Estimated by a model fitted to DFT

Compound; Space group; System; Functional; Result
monoclinic hafnium oxide; P2_1/c; tantalum–copper complex (Ta_Hf–Cu_i); estimated HSE06; binding energy (positive if they attract) (between neutral defects) 0.66 eV
silicon carbide; F-43m; diffusion of carbon-site indium via carbon vacancies, 3C, singly negative; estimated HSE06; migration barrier 5.94 eV